Wherever a method is named below, the value is a machine-learned estimate of what it would give, not a calculation or measurement. Some random noise has been added.

Within estimated HSE06, the capture energy (drop in energy on adding one neutral interstitial to the neutral cluster) for an extra Pd atom between lattice sites trapped by a vacancy decorated with three As on adjacent substitutional sites in Si comes to 2.98 eV.
Checked the estimated HSE06 pair dissociation energy (energy needed to split the neutral pair into isolated neutral defects) for a pair of adjacent defects in Si (Fd-3m) comprising the Li_i defect and substitutional F and got 1.61 eV.
What does estimated HSE06 give for the total cluster binding energy of a cluster of one Te and three Be substituted next to a vacancy in Ge (remark: all defects neutral)? 4.7 eV.
In the estimated HSE06 description of an extra W atom between lattice sites and a single Co interstitial in adjacent positions in the Si (Fd-3m) lattice (remark: all defects neutral), the defect-defect binding energy is about 1.6 eV.
For reference, the estimated HSE06 interstitial trapping energy (energy before capture minus energy after, neutral charge states throughout) for a single Nb interstitial added to a dopant-vacancy complex of composition Sn2V in Ge (Fd-3m) is 2.1 eV.
The estimated HSE06 result for the binding energy (cost of moving the two defects far apart, all species neutral) of F on the Si sublattice immediately neighbouring a single Pt atom replacing Si in SiGe is 1.4 eV.
Estimated HSE06 neutral binding energy (referenced to the two isolated neutral defects, positive if pairing is favoured) for an interstitial Nb atom paired with an extra Ti atom between lattice sites at nearest-neighbour distance in germanium: 1.6 eV.
Within the estimated HSE06 approximation, the binding energy (cost of moving the two defects far apart, all species neutral) for the 1NN complex of interstitial Hf with a single O atom replacing Ge in SiGe takes the value 2.75 eV.
Entry for the first-neighbour pair formed by interstitial Ta and a single Cr interstitial in SiGe: estimated HSE06 pair binding strength (energy by which the neutral pair lies below its separate neutral constituents) = 0.8 eV.
The cluster binding energy (isolated neutral vacancy and dopants minus the neutral cluster) that estimated HSE06 assigns to the Al2Si2V cluster in Ge is 0.8 eV.
Going by estimated HSE06, the trapping energy (energy released when the neutral cluster binds one more neutral interstitial) for the defect in germanium made by adding a single Cu interstitial to a vacancy whose nearest neighbours include two Te should be 2.19 eV.
The short answer is that the estimated HSE06 pair dissociation energy (energy needed to split the neutral pair into isolated neutral defects) for one Cu atom in an interstitial position adjacent to interstitial Nb in SiGe, ordered as zinc blende (the real alloy is random) is 0.37 eV.
The estimated HSE06 neutral-pair binding energy (positive when the pair is more stable than its separate neutral parts) for SiGe containing the vanadium-on-Ge substitution and the Mg-on-Si substitution as nearest neighbours is 1.5 eV.
The predicted pair stabilization energy (energy saved by combining two neutral defects into a neutral complex) for substitutional Mn on the Si site and the Pd interstitial in adjacent positions in the silicon lattice, using estimated HSE06, is 1.3 eV.
This section concerns a single C2Al2V defect in germanium, whose total binding energy (energy released on assembling the neutral cluster from isolated neutral defects) in estimated HSE06 is 1.1 eV.
If you need the incremental binding energy (separate cluster and interstitial minus the combined complex, all neutral) for the defect in silicon made by adding interstitial C to the vacancy-centred Be2V cluster, estimated HSE06 gives about 4.8 eV.
We report the estimated HSE06 binding energy of the added interstitial for interstitial Al bound to a dopant-vacancy complex of composition Bi2V in Ge (Fd-3m) (remark: all defects neutral) as 3.3 eV.
In estimated HSE06, the stepwise interstitial binding energy associated with the Ta_i defect held at a vacant site bordered by one Be in substitutional positions in Ge (Fd-3m) (remark: all defects neutral) is 3.71 eV.
